Surrogate-model predictions

surrogate DFT (r2SCAN) run on 3C-SiC [F-43m], vacancy-assisted diffusion of substitutional tin on carbon sites, 1- charge state finished: migration barrier = 5.77 eV
ML-DFT (r2SCAN) run on zinc-blende AlAs [F-43m], Mo_i migration, 1+ charge state finished: migration barrier = 1.34 eV
ML-predicted hybrid DFT (HSE06) run on ZnSe [F-43m], S migration by the interstitial mechanism, zinc-blende, charge 0 finished: migration barrier = 0.75 eV
ML-DFT (r2SCAN) run on rock-salt MgO [Fm-3m], vacancy-assisted diffusion of substitutional chlorine on oxygen sites, 1+ charge state finished: migration barrier = 4.84 eV